Estimated by a model fitted to DFT

[ML-predicted HSE06] wurtzite GaN (P63mc), Sn substituting for Ga directly beside F at a site normally held by N (remark: shallow levels aren't counted): transition level above valence band (+3/+1) = 1.44 eV
[ML-predicted HSE06] HfZrO4 (Pc), Ta on Hf's site next to interstitial F, an ordered alloy (remark: shallow levels aren't counted): -4/-5 thermodynamic level (from VBM) = 5.52 eV
[ML-estimated HSE06] zinc-blende GaAs, substitutional Be on the Ga site with an interstitial Ni atom as its nearest neighbour (remark: shallow levels aren't counted): +1/0 level relative to the VBM = 0.35 eV
[ML-HSE06] silicon, Pt on Si's site next to interstitial Si (remark: shallow levels aren't counted): ε(+2/+1) referenced to the valence band edge = 0.23 eV
[ML-predicted HSE06] hexagonal La2O3, H interstitial and one K atom in place of a host La atom side by side (remark: shallow levels aren't counted): energy of the -1/-3 transition above the valence band top = 3.64 eV
[ML-estimated HSE06] α-SnO, chlorine atom occupying an oxygen site next to interstitial nitrogen (remark: shallow levels aren't counted): transition level above valence band (+2/0) = 0 eV
[ML-estimated HSE06] alpha-quartz SiO2 (P3221), nearest-neighbor pair of a N interstitial and substitutional S on the O sublattice (remark: shallow levels aren't counted): (+3/+2) level measured from the valence band maximum = 0.1 eV
[surrogate HSE06] monoclinic HfO2, W_Hf-K_i pair (remark: shallow levels aren't counted): transition level above valence band (-2/-3) = 5.56 eV
[estimated HSE06] β-Ga2O3, germanium replacing a gallium atom paired with a Na_Ga substitution (remark: shallow levels aren't counted): thermodynamic charge transition level (0/-1) from the valence band = 1.03 eV
[surrogate HSE06] zinc-blende CdTe, Sr on the Cd sublattice and substitutional C on the Te site side by side (remark: shallow levels aren't counted): (0/-2) level measured from the valence band maximum = 0.56 eV
[estimated HSE06] rhombohedral LaAlO3 (R-3c), complex of Al at a La site and Fe on the La site (remark: shallow levels aren't counted): ε(-1/-2) − E_V = 4.82 eV
[ML-estimated HSE06] α-Al2O3 (R-3c), Nb on Al's site next to interstitial vanadium (V, which isn't a vacancy) (remark: shallow levels aren't counted): (-/2-) double acceptor level above the valence band = 7.53 eV
[estimated HSE06] diamond, interstitial K atom next to Sb occupying one C site (remark: shallow levels aren't counted): transition level above valence band (+2/0) = 4.45 eV
[ML-predicted HSE06] m-ZrO2, nearest-neighbor pair of yttrium replacing a zirconium atom and tungsten at a zirconium site (remark: shallow levels aren't counted): energy of the 0/-1 transition above the valence band top = 3.74 eV
[surrogate HSE06] zinc-blende GaP, 1NN complex of the Te_P substitutional defect with an interstitial Li atom (remark: shallow levels aren't counted): E(+2/0) − E_VBM = 2.16 eV
[surrogate HSE06] Ge-I, first-neighbour pair formed by substitutional Be on the Ge site and one C atom in an interstitial position (remark: shallow levels aren't counted): thermodynamic charge transition level (0/-1) from the valence band = 0.34 eV